Calculated results with some random noise added

approximate HSE run on monoclinic HfO2 (space group P21/c, No. 14), In–Si complex (In_Hf–Si_Hf) (remark: some electrons of In_Hf–Si_Hf(-2) may be the host's own) finished: transition level ε(-/2-) measured from the VBM = 5.16 eV